Every entry in this file is a machine-learned estimate of what the listed functional would return, not a calculated or measured result. Some random noise has been added.

Going by ML-predicted HSE06, the neutral binding energy (referenced to the two isolated neutral defects, positive if pairing is favoured) for the 1NN complex of Nb occupying one Sn site with a single Sr atom replacing Sn in rutile SnO2 should be 3.1 eV.
In the case of the Zr interstitial immediately neighbouring Cd at a site normally held by Al in zinc-blende AlAs (remark: all defects neutral), the pair binding energy from ML-predicted HSE06 is 2.59 eV.
Checked the ML-predicted HSE06 binding energy (separated minus paired, all defects neutral) for the nearest-neighbour configuration of the B-on-Ga substitution and a single Ag interstitial in GaAs and got about 0.0 eV.
Next is a complex of an extra Sc atom between lattice sites and the As_La substitutional defect at nearest-neighbour separation in hexagonal La2O3, where ML-predicted HSE06 puts the binding energy (neutral pair relative to its separate neutral parts, positive if bound) at about 3.2 eV.
Density functional theory with ML-predicted HSE06 puts the binding energy (cost of moving the two defects far apart, all species neutral) for the first-neighbour pair formed by an extra N atom between lattice sites and an interstitial F atom in rock-salt MgO at about 1.5 eV.
Question: For a pair of adjacent defects in zinc-blende ZnS comprising one Mo atom in an interstitial position and one Pd atom in place of a host Zn atom, what is the neutral binding energy (referenced to the two isolated neutral defects, positive if pairing is favoured) in ML-predicted HSE06? Answer: about 2.72 eV.
For the binding energy (drop in energy from two distant neutral defects to one neutral pair) of Ga occupying one W site as a nearest neighbour of a single Zn atom replacing W in WSe2 (P63/mmc), ML-predicted HSE06 yields about 0.9 eV.
[ML-predicted HSE06] The pairing energy (isolated neutral defects minus neutral pair, positive if bound) for interstitial Ti immediately neighbouring Sn on the Cu sublattice in cuprite Cu2O is about 0.52 eV.
Turning to the nearest-neighbour pair of a single Pd adatom and C on the Te sublattice in monolayer MoTe2, the ML-predicted HSE06 defect binding energy (pair and separate parts all uncharged, positive means bound) amounts to 1.9 eV.
The ML-predicted HSE06 functional places the complex binding energy (sum of the two neutral formation energies minus that of the neutral pair) for a defect pair in GaAs (F-43m) with one Sr atom in place of a host Ga atom next to a vacancy left by a missing Ga atom at 0.93 eV.
Based on ML-predicted HSE06, the defect-defect binding energy for 3C-SiC with substitutional Pt on the Si site sitting right next to vanadium occupying one Si site (remark: all defects neutral) is estimated at 2.31 eV.
Going by ML-predicted HSE06, the neutral binding energy (referenced to the two isolated neutral defects, positive if pairing is favoured) for the nearest-neighbour configuration of an extra vanadium atom between lattice sites and an extra O atom between lattice sites in Si3N4 should be about 5.8 eV.
